{"compound": "BiTe₂", "space_group": "P2₁", "method": "ML-r2SCAN and r2SCAN+rVV10", "ε_inf": 24.4}
{"compound": "V₄YLa₃O₁₆", "space_group": "C222", "method": "ML-HSE06", "ε_inf": 3.71}
{"compound": "BaSrO6", "space_group": "Aea2", "method": "ML-r2SCANh", "ε_inf": 2.76}
{"compound": "CuAlO₅As", "space_group": "P2₁/c", "method": "ML-r2SCAN and HSE06", "ε_inf": 2.92}
{"compound": "GdAsO₄", "space_group": "C2/c", "method": "ML-r2SCAN", "ε_inf": 3.73}
{"compound": "ordered Rb₀.₅Li₀.₅SnCl₃", "space_group": "P2₁", "method": "ML-r2SCAN", "ε_inf": 3.39}
{"compound": "IrLa₂RaO₆", "space_group": "P2₁/c", "method": "ML-PBEsol+U", "ε_inf": 6.23}
{"compound": "LiDyP4O12", "space_group": "C2/c", "method": "ML-HSE06", "ε_inf": 2.56}
{"compound": "Ni₂CuCaLa₂F₁₄", "space_group": "C2/c", "method": "ML-HSE06", "ε_inf": 2.33}
{"compound": "YLu3Al4O12", "space_group": "C2", "method": "ML-r2SCAN", "ε_inf": 3.80}
{"compound": "C18H16O4S2", "space_group": "P21", "method": "ML-HSE06", "ε_inf": 2.95}
{"compound": "SnYAgS₃", "space_group": "Cmcm", "method": "ML-HSE06", "ε_inf": 8.2}
{"compound": "Cd₂SrSb₂", "space_group": "P-3m1", "method": "ML-r2SCAN and r2SCAN+rVV10", "ε_inf": 12.7}
{"compound": "ordered BaTe₀.₂S₀.₈", "space_group": "R-3m", "method": "ML-r2SCAN and r2SCAN+rVV10", "ε_inf": 4.70}
{"compound": "Cs3La2Cl9", "space_group": "R-3c", "method": "ML-r2SCAN and r2SCAN+rVV10", "ε_inf": 2.80}
{"compound": "NbFeBa₄O₈", "space_group": "Cmmm", "method": "ML-HSE06", "ε_inf": 4.33}